ML-r²SCAN with HSE06 band edges predicts that a sulfur-on-samarium antisite (S_Sm) in Sm₃AlS₆ (space group Cmc2₁, no. 36) (in the growth that favours it most) (remark: further charges may be stable) has a formation energy (EF = Eg/2) of 1.64 eV.

an ML model of the study of a defect (r²SCAN, against HSE06's band edges) predicts that a hydrogen interstitial (Hᵢ) in palladium(II) selenide (PdSe) (space group P4₂/mbc, no. 135) (remark: further charges may be stable) has a formation energy of the defect with the Fermi level at mid-gap, under growth conditions that favour it of 0.48 eV.

ML-r²SCAN with HSE06 band edges predicts that F vacancy in ZnNbF6 (space group P21) (in the growth that favours it most) (remark: further charges may be stable) has a formation energy (EF = Eg/2) of 1.39 eV.

ML-r²SCAN with HSE06 band edges gives the ruthenium vacancy (V_Ru) in Ru₂As₃P (space group Pm, no. 6) (in the growth that favours it most) (remark: further charges may be stable) a formation energy (EF = Eg/2) of 2.77 eV.

an ML model of the study of a defect (r²SCAN, against HSE06's band edges, with one trapped carrier's self-interaction removed) gives a zinc interstitial (Znᵢ) in Ba₄Ti₃O₁₀ (space group Fmm2, no. 42) (remark: further charges may be stable) a formation energy of the defect with the Fermi level at mid-gap, under growth conditions that favour it of 1.75 eV.

ML-r²SCAN with HSE06 band edges predicts that aluminum incorporated on the zinc sublattice (Al_Zn) in Zn₃BeO₄ (space group Pmn2₁, no. 31) (in the growth that favours it most) (remark: further charges may be stable) has a formation energy (EF = Eg/2) of -0.83 eV.

an ML model of the study of a defect (r²SCAN, against HSE06's band edges) predicts that cobalt incorporated on the silver sublattice (Co_Ag) in Ag₃Cu₃P₂S₈ (space group P1, no. 1) (remark: further charges may be stable) has a formation energy of the defect with the Fermi level at mid-gap, under growth conditions that favour it of 0.86 eV.

ML-r²SCAN with HSE06 band edges gives the bismuth vacancy (V_Bi) in BiAlWO₆ (space group P3, no. 143) (in the growth that favours it most) (remark: further charges may be stable) a formation energy (EF = Eg/2) of 1.82 eV.